Estimates, from a fitted model

Columns: ML-estimated rigidity modulus [GPa]; ML-estimated temperature of fusion [K]; ML-estimated incompressibility [GPa]; ML-estimated Young's modulus [GPa]; ML-estimated volume per atom V₀ [Å³]
MgHg2ZnTe4: 15.6, 1100, 40.2, 41.1, 32
RhAlY$_{5}$: 27.4, 1300, 60, 73, 27
GaTi$_{4}$N$_{3}$: 127, 2400, 222, 315, 11.3
TcS3F: 15.8, 760, 24.6, 39.1, 19.4
La$_{3}$O$_{2}$Si$_{6}$: 49.2, 1700, 92, 122, 20
AsBMo: 136, 1900, 214, 325, 12.5
IrNi: 131, 2000, 275, 339, 12.6
Re$_{2}$Cs$_{5}$F$_{13}$: 11.3, 890, 25.0, 28.9, 19.5